Predictions of a model fitted to DFT (not calculations).

We ran ML-r2SCAN on a neutral vacant germanium site in SrPtGe [Pnma] (Ge-rich) and found that its formation enthalpy is 1.87 eV. When a neutral vacant tellurium site in KCr2Te4 [Pmmn] (Te-rich) is calculated with ML-r2SCAN+rVV10, the formation enthalpy is 1.49 eV. We ran ML-r2SCAN on a neutral vacant strontium site in SrCaGe [Pnma] (Sr-rich) and found that its formation enthalpy is 2.73 eV. We ran ML-r2SCAN on a neutral Ti vacancy in MgTiO3 [R3c] (Ti-rich) and found that its formation enthalpy is 14.74 eV. When a neutral O vacancy in Li8NiTe2Pd3O18 [Cmcm] (O-rich) is calculated with ML-HSE06, the formation enthalpy is 1.19 eV. When a neutral Co vacancy in Co2HfAl [Fm-3m] (Co-rich) is calculated with ML-r2SCAN, the formation enthalpy is 1.35 eV. We ran ML-r2SCAN on a neutral Mn vacancy in Mn2Pt7 [Fmmm] (Mn-rich) and found that its formation enthalpy is 2.61 eV. When a neutral In vacancy in CaIn [Cmcm] (In-rich) is calculated with ML-r2SCAN, the formation enthalpy is 1.54 eV. When a neutral vacant iron site in Fe3Al3Pt2 [Pmmm] (Fe-rich) is calculated with ML-r2SCAN, the formation enthalpy is 0.57 eV. We ran ML-r2SCAN on a neutral vacant cobalt site in L21 Co2ZrAl (Co-rich) and found that its formation enthalpy is 1.21 eV. We ran ML-r2SCAN on a neutral vacant oxygen site in scheelite gadolinium arsenate (O-rich) and found that its formation enthalpy is 2.96 eV. When a neutral vacant oxygen site in YPdO2 [Pmmm] (O-rich) is calculated with ML-r2SCAN, the formation enthalpy is 3.62 eV. When a neutral P vacancy in CaBe8P6 [C2/m] (P-rich) is calculated with ML-r2SCAN, the formation enthalpy is 3.35 eV. We ran ML-r2SCAN on a neutral vacant titanium site in CaTi3Ga3N3 [P-3m1] (Ti-rich) and found that its formation enthalpy is 3.58 eV. When a neutral Te vacancy in HgBeTe2 [P-4m2] (Te-rich) is calculated with ML-r2SCAN+rVV10, the formation enthalpy is 1.51 eV. When a neutral vacant hafnium site in hafnium pyroarsenate (HfAs2O7) [P21/c] (Hf-rich) is calculated with ML-r2SCAN, the formation enthalpy is 16.49 eV.